Estimated by a model fitted to DFT

ML-predicted HSE predicts that a Ge substitutional paired with the vacancy in cubic diamond (C) has an E$_{bind}$ (neutral pair from neutral constituents, energy cost of separating the pair) of 6.32 eV.

surrogate HSE predicts that B incorporated on the Zr sublattice paired with S incorporated on the O sublattice in monoclinic ZrO$_2$ (remark: shallow levels aren't counted) has an E(3+/+) - E$_{VBM}$ of 2.13 eV.

estimated HSE gives interstitial Cl next to interstitial Ni in hexagonal La2O3 (P-3m1) an E$_{bind}$ (neutral pair from neutral constituents, energy cost of separating the pair) of 0.83 eV.

estimated HSE predicts that As incorporated on the W sublattice paired with Re incorporated on the W sublattice in 2H-WS$_2$ (P6$_3$/mmc, hexagonal) has an E$_{bind}$ ($\mathrm{As_{W}}^{-}$ + $\mathrm{Re_{W}}^{+}$ ⇌ ($\mathrm{As_{W}}$-$\mathrm{Re_{W}}$)$^{0}$, energy cost of separating the pair) of 0.44 eV.

ML-predicted HSE gives Na incorporated on the Al sublattice paired with vanadium at an interstitial site in AlN an E$_{bind}$ (E$_F$ at the CBM, energy cost of separating the pair) of 0.45 eV.

surrogate HSE gives Zn incorporated on the In sublattice paired with an In-site vacancy in bixbyite In$_2$O$_3$ (Ia$\bar{3}$, cubic) (remark: shallow levels aren't counted) an E$_{CBM}$ - E(0/-) of 1 eV.

ML-estimated HSE gives B incorporated on the W sublattice paired with La incorporated on the W sublattice in 2H-WSe$_2$ (P6$_3$/mmc, hexagonal) (remark: shallow levels aren't counted) an E(-/2-) - E$_{VBM}$ of 0.86 eV.

ML-HSE gives Ca incorporated on the Ge sublattice paired with Sn incorporated on the Ge sublattice in α-quartz GeO$_2$ (P3$_1$21, trigonal) an E$_{bind}$ (neutral pair from neutral constituents, energy cost of separating the pair) of 0.52 eV.

ML-predicted HSE predicts that Ba incorporated on the Si sublattice paired with P incorporated on the O sublattice in sinoite (Si$_2$N$_2$O) has an E$_{bind}$ ($\mathrm{Ba_{Si}}^{-}$ + $\mathrm{P_{O}}^{0}$ ⇌ ($\mathrm{Ba_{Si}}$-$\mathrm{P_{O}}$)$^{-}$, energy cost of separating the pair) of 1.9 eV.

ML-predicted HSE gives Y on Ga's site next to interstitial Li in wurtzite GaN (P63mc) an E$_{bind}$ (neutral pair from neutral constituents, energy cost of separating the pair) of 0.11 eV.

ML-estimated HSE gives a Zn antisite on the O site paired with a Zn-site vacancy in ZnO an E$_{bind}$ ($\mathrm{Zn_{O}}^{2+}$ + $\mathrm{V_{Zn}}^{0}$ ⇌ ($\mathrm{Zn_{O}}$-$\mathrm{V_{Zn}}$)$^{2+}$, energy cost of separating the pair) of 5.57 eV.

ML-HSE gives C incorporated on the O sublattice paired with Ti incorporated on the Sn sublattice in rutile SnO$_2$ (P4$_2$/mnm, tetragonal) (remark: shallow levels aren't counted) an E(6+/4+) - E$_{VBM}$ of 1.26 eV.

ML-HSE gives migration of the Cr interstitial in anatase TiO$_2$ (2+ charge state) a migration barrier of 1.05 eV.

ML-estimated HSE gives C on Ga's site next to Si on Ga's site in zinc-blende GaP (F-43m) an E$_{bind}$ (neutral pair from neutral constituents, energy cost of separating the pair) of 1.17 eV.

ML-HSE predicts that Cd on Ce's site next to In on Ce's site in ceria (CeO2) (Fm-3m) (remark: shallow levels aren't counted) has an E$_{CBM}$ - E(0/-) of 2.65 eV.

surrogate r²SCAN gives migration of the vanadium interstitial in InP (2+ charge state) a migration barrier of 1.4 eV.

ML-estimated HSE predicts that a P substitutional paired with a S substitutional in Ge (remark: shallow levels aren't counted) has an E$_{CBM}$ - E(+/-) of 0.01 eV.

estimated HSE gives Li on Hf's site next to W on Hf's site in HfO2 (Pca21) an E$_{bind}$ ($\mathrm{Li_{Hf}}^{3-}$ + $\mathrm{W_{Hf}}^{3-}$ ⇌ ($\mathrm{Li_{Hf}}$-$\mathrm{W_{Hf}}$)$^{6-}$, energy cost of separating the pair) of -1.14 eV.

surrogate HSE predicts that Co at an interstitial site paired with Co at an interstitial site in ordered Hf$_{0.5}$Zr$_{0.5}$O$_2$ (Pc, monoclinic) (modeled as an ordered alloy) has an E$_{bind}$ ($\mathrm{Co_{i}}^{-}$ + $\mathrm{Co_{i}}^{-}$ ⇌ ($\mathrm{Co_{i}}$-$\mathrm{Co_{i}}$)$^{2-}$, energy cost of separating the pair) of 0.5 eV.

ML-estimated HSE predicts that Sn incorporated on the Ga sublattice paired with Be at an interstitial site in beta-Ga$_2$O$_3$ (C2/m, monoclinic) has an E$_{bind}$ ($\mathrm{Sn_{Ga}}^{+}$ + $\mathrm{Be_{i}}^{2+}$ ⇌ ($\mathrm{Sn_{Ga}}$-$\mathrm{Be_{i}}$)$^{3+}$, energy cost of separating the pair) of -0.77 eV.

ML-HSE predicts that Li incorporated on the Zn sublattice paired with Na incorporated on the Zn sublattice in ZnSe has an E$_{bind}$ (neutral pair from neutral constituents, energy cost of separating the pair) of -0.05 eV.

ML-r²SCAN predicts that Ga migration by the vacancy mechanism in Rh (Fm-3m) (fcc, on Rh's site, paired with a vacancy of Rh) has a migration barrier of 1.74 eV.

ML-HSE gives Ni incorporated on the Ga sublattice paired with Mn at an interstitial site in GaAs an E$_{bind}$ ($\mathrm{Ni_{Ga}}^{-}$ + $\mathrm{Mn_{i}}^{+}$ ⇌ ($\mathrm{Ni_{Ga}}$-$\mathrm{Mn_{i}}$)$^{0}$, energy cost of separating the pair) of 0.63 eV.

ML-predicted HSE predicts that migration of the La interstitial in zinc-blende ZnS (3+ charge state) has a migration barrier of 1.31 eV.